Formula	Space group	System	Theory	Remark	Result
Fm-3m TbAs(100) on I4/mmm Ca4Bi2O(001)	-	-	ML-r²SCAN+rVV10 with HSE06 band edges	this method failed a lab check; 4f levels left out	ΦBn 1.1 eV
Ca2ZnSbN	P4/mmm	neutral N vacancy, N-rich	ML-r2SCAN	-	energy of formation 1.6 eV